## hexagonal Ag in P6₃/mmc, No. 194, isolated Rh impurity
ML-r²SCAN results
heat of solution from its element: 0.78 eV

## cubic Ba₁₂Bi₄Sb₃S in Fm3̄m, No. 225
ML-r2SCAN+rVV10 results
shear modulus: 13.0 GPa

## hexagonal Pd₃RhIn₃Zr₂ in P6̄2m, No. 189
ML-r²SCAN results
plasma frequency: 3.14 eV

## tetragonal La₃Fe₂B₂N₃ in I4/mmm, No. 139
ML-r²SCAN results
mean linear thermal expansion at 300 K: 9.3 ppm/K

## rhombohedral Sr₂Mg₂Ga₂Cu₂Ir in R3, No. 146
ML-r²SCAN results
formation energy: -0.31 eV per atom

## (110)-oriented orthorhombic HgNbO₃F surface in Pna2₁, No. 33
ML-r²SCAN results
ionization potential: 7.53 eV

## P4/nmm Ba2OTe(001) on R-3m Ga4C3(0001)
ML-r2SCAN+rVV10 with HSE06 band edges results
valence offset (film less substrate): -0.50 eV

## (114)-oriented tetragonal NaMgZnAlTe₄ surface in I4̄, No. 82
ML-r2SCAN+rVV10 results
surface energy: 0.46 J/m²

## amorphous Hf59Zr18Mg17Si6 oxynitride with 11% N
ML-r2SCAN with HSE06's shift results
remark: a learned potential made the glass; this method failed a lab check
estimated Tauc gap: 4.32 eV

## interface of Ba₀.₅Pb₀.₅SnO₃ with CaHfO₃ on AgNbO₃(001)
an ML model of a dielectric-dependent hybrid+SOC results
remark: this method failed a lab check
hole barrier from the first layer into the second: 0.42 eV

## tetragonal BaMg₂Ir₃O₉ in P4̄2m, No. 111
ML-r2SCAN+rVV10 results
formation energy: -1.73 eV per atom

## Rb₃AuO (110) [Pm3̄m]/MoTe₂ (0001) [P6₃/mmc] heterojunction
ML-r2SCAN+rVV10 with HSE06 band edges results
valence offset (film less substrate): 0.54 eV

## tetragonal Na₃SbSe₄ in I4̄2m, No. 121
ML-r2SCAN+rVV10 results
hole mass: 1.48 m_e

## Am4Pa2O12F3 in R-3m
ML-r²SCAN results
plasma frequency: 0.80 eV

## (120)-oriented orthorhombic CuTcO₄ surface in Pna2₁, No. 33, from the bulk band edges
ML-r2SCAN+U results
ionization potential: 6.48 eV

## In0.1875Al0.8125As0.3125Sb0.6875/MgSe0.8125Te0.1875 on InP(001)
ML-HSE06+SOC results
remark: this method failed a lab check
hole barrier from the first layer into the second: 1.76 eV